Machine-learning estimates for possibly hypothetical materials (not first-principles results):

Task: estimate the ML-r2SCAN+U result for Ra2NbVO6 (I4/mmm) (remark: without LO-TO splitting).
Answer: top zone-centre optical mode 730 cm⁻¹